| Compound | Symmetry | Method | Remark | Result |
|---|---|---|---|---|
| Ta12Ti3MoRu12 | No. 65 | ML-r2SCAN meta-GGA | - | free-carrier plasma frequency 4.05 eV |
| CoIr5 | No. 189 | ML-r2SCAN meta-GGA | - | electrical resistivity at 300 K 23.0 μΩ·cm |
| YGa/GaAs(100) contact | - | ML-r2SCAN meta-GGA | - | areal energy density of the interface -0.67 J m-2 |
| Fm-3m Ag(110) on Fm-3m Na2Se(110), fit 2 | - | ML-r2SCAN+rVV10 | this method failed a lab check | separation work 0.76 J m-2 |